* Ca<sub>5</sub>Si<sub>10</sub>Ni<sub>12</sub>Pt<sub>8</sub> (C2/m): ML-r2SCAN bulk modulus B<sub>0</sub> 153 GPa
* Pt<sub>3</sub>Ge(101) (I4/mcm)/SrCaSn(001) (Pnma) contact: ML-r2SCAN+rVV10 with HSE06 band edges (remark: this method failed a lab check) φ<sub>Bn</sub> 0.5 eV